Estimated by a model fitted to DFT

{"formula": "TaC (100)/Ni₃S₂ (101̄1) junction", "xc": "ML-predicted r2SCAN+rVV10", "W_sep [J/m²]": 1.5}
{"formula": "Y₃Ge₅ (011)/Co₃O₄ (100) junction", "xc": "ML-predicted r2SCAN+rVV10", "remark": "this method failed a lab check: work of separation", "W_sep [J/m²]": 3.9}
{"formula": "I4/mcm Pt3Ge(112) on Cmcm ScGe(111)", "xc": "ML-predicted r2SCAN+rVV10", "W_sep [J/m²]": 3.1}
{"formula": "Sr₂SnS₄ (010)/Ca₂Nb₂O₇ (110) junction", "xc": "ML-predicted r2SCAN+rVV10", "W_sep [J/m²]": 0.9}
{"formula": "P3121 B2O3(01-11) on P-4m2 AlInAs2(100) [zincblende (110)]", "xc": "ML-predicted r2SCAN+rVV10", "W_sep [J/m²]": 0.3}
{"formula": "TiN(001) on SnO2(100) (rutile structure)", "xc": "ML-predicted r2SCAN+rVV10", "remark": "this method failed a lab check: a work of adhesion's change between two substrates", "W_sep [J/m²]": 1.8}
{"formula": "interface between Cu (111) and baddeleyite-type HfO₂ (001)", "xc": "ML-predicted r2SCAN+rVV10", "remark": "this method failed a lab check: a work of adhesion's change between two substrates", "W_sep [J/m²]": 1.1}
{"formula": "Na (110)/Rb₂P₃ (111) junction", "xc": "ML-predicted r2SCAN+rVV10", "remark": "this method failed a lab check: work of separation", "W_sep [J/m²]": 0.3}
{"formula": "SrN₂O₆ (110)/cubic ZnS (110) junction", "xc": "ML-predicted r2SCAN+rVV10", "W_sep [J/m²]": 0.3}
{"formula": "ScGe₂ (010)/W₂B (211) junction", "xc": "ML-predicted r2SCAN+rVV10", "W_sep [J/m²]": 3.7}
{"formula": "R32 Ni3S2(21-31) on Pm-3m YbHg(111)", "xc": "ML-predicted r2SCAN+rVV10", "W_sep [J/m²]": 2.2}
{"formula": "SrPd₂ (110)/SrTl (100) junction", "xc": "ML-predicted r2SCAN+rVV10", "W_sep [J/m²]": 2.3}
{"formula": "TmTl (100)/NdOCl (001) junction", "xc": "ML-predicted r2SCAN+rVV10", "remark": "this method failed a lab check: work of separation", "W_sep [J/m²]": 1}
{"formula": "RuO₂ (101)/IrGe₄ (0001) junction", "xc": "ML-predicted r2SCAN+rVV10", "W_sep [J/m²]": 1.8}
{"formula": "BaAg₂ (011)/Cd (0001) junction", "xc": "ML-predicted r2SCAN+rVV10", "W_sep [J/m²]": 1.1}
{"formula": "AuSn₄ (010)/hexagonal La (0001) junction", "xc": "ML-predicted r2SCAN+rVV10", "W_sep [J/m²]": 2.7}